compound	symmetry	theory	result
Hf5MgGe3	P63/mcm	ML-r2SCAN, quasi-harmonic to first order	mean linear thermal expansion coefficient at 300 K from r2SCAN 9 10⁻⁶/K
Mg3Ni5Ag3Ge4Ir2	Cmcm	ML-r2SCAN, quasi-harmonic to first order	mean linear thermal expansion coefficient at 300 K from r2SCAN 14 10⁻⁶/K
La3LuO6	Ia-3	ML-r2SCAN meta-GGA	average linear thermal expansivity at T = 300 K 8 10⁻⁶/K
MgPt5P	P4/mmm	ML-r2SCAN, quasi-harmonic to first order	mean linear thermal expansion coefficient at 300 K from r2SCAN 9 10⁻⁶/K
Ca6Au2P	P21/c	ML-r2SCAN meta-GGA	average linear thermal expansivity at T = 300 K 16 10⁻⁶/K
Y4GaSn3	Pmm2	ML-r2SCAN meta-GGA	average linear thermal expansivity at T = 300 K 11 10⁻⁶/K
NiVTe2	P-3m1	ML-r2SCAN, quasi-harmonic to first order	mean linear thermal expansion coefficient at 300 K from r2SCAN 15 10⁻⁶/K
Zr8C4O3	C2/m	ML-r2SCAN, quasi-harmonic to first order	mean linear thermal expansion coefficient at 300 K from r2SCAN 6 10⁻⁶/K